These calculated values have been blurred a little, so none is exact.

In the approximate HSE description of Ca on Zr's site next to Ge on Zr's site in monoclinic ZrO2 (P21/c), the metastable (-3/-4) charge transition level below the CBM is about 1.4 eV.
Within the approximate HSE approximation, the metastable (+3/+2) charge transition level below the CBM for the Ta_Hf-Vac_O complex in ordered Hf₀.₅Zr₀.₅O₂ (Pc, ordered alloy) takes the value 1.92 eV.
As for the F_O-Vac_O complex in hafnon (hafnium orthosilicate), the metastable (+3/+2) charge transition level below the CBM with approximate HSE comes out at about 2.43 eV.
When the Ge_La-Hf_La complex in hexagonal lanthana (remark: the host may rearrange around Ge_La–Hf_La(0)) is treated with approximate HSE, the metastable (0/-1) charge transition level below the CBM is about 1.15 eV.
According to approximate HSE, the metastable (+1/0) charge transition level below the CBM for the F_O-Hᵢ complex in B4 zinc(II) oxide equals 2.0 eV.
For the Hf_La-Si_La complex in hexagonal lanthana (remark: Hf_La–Si_La(-2) has rearranged away from the named sites; the host may rearrange around Hf_La–Si_La(-2)), the metastable (-1/-2) charge transition level below the CBM at the approximate HSE level of theory is about 0.94 eV.
For the Oᵢ-Oᵢ complex in IGZO (InGaZnO₄) (P2/m, ordered alloy), the metastable (+1/0) charge transition level below the CBM at the approximate HSE level of theory is 2.07 eV.
The approximate HSE number for the metastable (-1/-2) charge transition level below the CBM of La on Zr's site next to Mg on Zr's site in monoclinic ZrO2 (P21/c) (remark: the host may rearrange around La_Zr–Mg_Zr(-1)) is 2.8 eV.
For the B_Ga-F_N complex in wurtzite gallium(III) nitride (P6₃mc), the metastable (+1/0) charge transition level below the CBM expected from approximate HSE is 1.16 eV.
For the metastable (+5/+4) charge transition level below the CBM of the C_O-C_O complex in hafnia (HfO₂) (Pca2₁) (remark: C_O–C_O(+4) may not be converged; a level of C_O–C_O may be missing), approximate HSE yields about 5.11 eV.
Checked the approximate HSE metastable (+5/+4) charge transition level below the CBM for the S_O-Zn_Ga complex in monoclinic gallium(III) oxide (remark: S_O–Zn_Ga(+5) can rearrange into a lower defect; S_O–Zn_Ga(+5) has rearranged away from the named sites; S_O–Zn_Ga(+5) may not be converged; the host may rearrange around S_O–Zn_Ga(+5)) and got about 2.44 eV.
Evaluating the metastable (-1/-2) charge transition level below the CBM for C on O's site next to Si on Al's site in alpha-Al2O3 (R-3c) with approximate HSE gives 0.1 eV.
Q: What is the approximate HSE metastable (+1/0) charge transition level below the CBM for the Zr_Ga-Oᵢ complex in monoclinic gallium(III) oxide? A: about 1.41 eV.
